Values estimated by a neural network

| formula | symmetry | system | functional | remark | result |
|---|---|---|---|---|---|
| Ba4Sr4Mg4MoW3O24 | P-3m1 | - | ML-HSE06 | - | estimated Eg 3.70 eV |
| Y6Si2Se3S | P-3m1 | - | ML-r²SCAN | - | bulk modulus 77 GPa |
| ruthenium indium germanide (Ru3In2Ge2) | Immm | (011)-oriented surface | ML-r²SCAN | - | surface energy 1.34 J/m² |
| Ac2Si4CN6 | Pnma | - | ML-HSE06 | - | estimated Eg 3.55 eV |
| copper beryllium fluoride (CuBeF4) | C2/c | (101)-oriented surface, from the bulk band edges | ML-r²SCAN | - | VBM depth below vacuum 8.35 eV |
| intermetallic Y2Rh3Ag(12-32) | R-3m | - | ML-r2SCAN+rVV10 | - | WF 3.70 eV |
| a-SiO2 covered by MoSc | - | - | ML-r²SCAN | a learned potential made the glass; this method failed a lab check | effective metal work function 3.34 eV |
| Zn2In2SN2O | C2/c | - | ML-r²SCAN | - | modulus of rigidity 41.0 GPa |
| ZrSiO | Cmcm | - | ML-r²SCAN | - | modulus of rigidity 90 GPa |
| amorphous silicon aluminum oxynitride (Si0.9Al0.1O1.037N0.609) | - | - | ML-r²SCAN | a learned potential made the glass | energy of formation (E_form) -2.13 eV per atom |
| LiNbAg16Zn8Ga6 | Fm-3m | - | ML-r²SCAN | - | estimated Eg 0.00 eV |
| intermetallic Mg6Pt5Cu(22-1) | P2/m | - | ML-RPBE | - | RPBE-calculated nitrogen adsorption energy ΔE_N* 0.75 eV |
| rubidium potassium aluminum oxide (Rb2KAlO4) | P-3m1 | vacant rubidium site, at the allowed chemical potentials that minimize its formation energy | ML-r2SCAN with HSE06 band edges | further charges may be stable | midgap formation energy -0.19 eV |
| NiPo | P63/mmc | (10-10) surface | ML-r²SCAN | - | WF 4.49 eV |
| Zn6TiO8 | C2/m | (11-1) surface | ML-r²SCAN | - | surface energy 0.99 J/m² |
| tristrontium aluminate | R32 | - | ML-r²SCAN | - | average electron effective mass 0.44 m₀ |
| Fd-3m LiGa(110) on a R-3m CaCN2(01-12) substrate | - | - | ML-r2SCAN+rVV10 | this method failed a lab check | interface separation energy 0.63 J/m² |
| Zr27BeZn3In6Ge3(110) | Pmmm | - | an ML model of the study of adsorption in HSE06 (starting from r2SCAN's structures) | - | DFT-HSE06 adsorption energy of atomic hydrogen -1.27 eV |
| Ga0.4375In0.5625P/In0.4375Al0.5625As0.75P0.25 interface, pseudomorphic on InP(001) | - | - | ML-HSE06 + SOC | this method failed a lab check | conduction band offset (In0.4375Al0.5625As0.75P0.25 relative to In0.5625Ga0.4375P) 0.26 eV |
| Mg3TaBi4AsO18(102) | P1 | - | ML-r²SCAN | - | VBM depth below vacuum 6.47 eV |
| Ba11Sr3Ge2Pt2(100) | Pbcm | - | ML-r²SCAN | - | WF 2.31 eV |
| Ti | P63/mmc | dilute Al solute | ML-r²SCAN | - | enthalpy of solution from the pure element -1.01 eV |
| C7H10Br2N2OSe | P-1 | - | ML-r2SCAN+rVV10 | - | estimated Eg 2.60 eV |
| Ca6La3Nd3Y2S16 | P-62m | - | ML-r²SCAN | - | formation enthalpy -2.40 eV per atom |